Output of a DFT surrogate for known or invented materials.

Cr2FeNi [Cmm2], (111) surface; ML-RPBE; energy of hydrogen adsorption with the revised Perdew–Burke–Ernzerhof (RPBE) functional -0.67 eV
Pt$_{7}$Te$_{2}$ [R32, rhombohedral], (0001)-oriented surface; ML-r2SCAN; CO adsorption energy (r2SCAN) -1.23 eV
Na$_{2}$N [I4/mmm, tetragonal], (100)-oriented surface; ML-RPBE; energy of nitrogen adsorption with the revised Perdew–Burke–Ernzerhof (RPBE) functional 0.98 eV
MgBe$_{10}$C$_{4}$N$_{2}$ [P$\bar{4}$m2, tetragonal], (001)-oriented surface; ML-r2SCAN; r²SCAN ΔE$_{ads}$(H) -0.02 eV
Ga$_{5}$Te$_{4}$ [R$\bar{3}$m, rhombohedral], (10$\bar{1}$10)-oriented surface; ML-RPBE; energy of nitrogen adsorption with the revised Perdew–Burke–Ernzerhof (RPBE) functional 1.06 eV
YCo3Ga2 [P6/mmm], (30-31) surface; ML-RPBE; energy of sulfur adsorption with the revised Perdew–Burke–Ernzerhof (RPBE) functional -2.31 eV
SrTa$_{7}$O$_{9}$ [P4/mmm, tetragonal], (001)-oriented surface; ML-r2SCAN; r²SCAN ΔE$_{ads}$(F) -2.45 eV
NiPd$_{4}$ [I4/m, tetragonal], (121)-oriented surface; ML-RPBE; energy of carbon adsorption with the revised Perdew–Burke–Ernzerhof (RPBE) functional 2.10 eV